Machine-learning estimates, not calculations

ML-predicted r2SCAN+rVV10 gives PdF4(100) covered by La4Ti3O12(01-12) an interfacial work of separation of 2.1 J m-2. ML-predicted r2SCAN+rVV10 predicts that SiC(110) (F-43m) covered by ZrMo2(110) (remark: this method failed a lab check: work of separation) has an interfacial work of separation of 4.4 J m-2. ML-predicted r2SCAN+rVV10 predicts that the Sr(111)/B-terminated ZrB2(0001) interface (remark: this method has passed no lab check, and failed one on pairs that react) has an interfacial work of separation of 3.3 J m-2. ML-predicted r2SCAN+rVV10 gives Pm-3m TiIr3(110) on Cmc21 Si2N2O(100) (remark: this method failed a lab check: work of separation) an interfacial work of separation of 3.3 J m-2. ML-predicted r2SCAN+rVV10 predicts that ZrRh3(110) covered by Y3Ge4(001) has an interfacial work of separation of 4.2 J m-2. ML-predicted r2SCAN+rVV10 predicts that Gd2BiO2(001) covered by TiIr3(111) has an interfacial work of separation of 3.4 J m-2. ML-predicted r2SCAN+rVV10 predicts that TaAs(103) covered by Co2B(110) has an interfacial work of separation of 3.2 J m-2. ML-predicted r2SCAN+rVV10 predicts that Mo(110) on Mo-ended MoB2(0001) (rhombohedral MoB2 structure) (remark: this method has passed no lab check, and failed one on pairs that react) has an interfacial work of separation of 5.3 J m-2.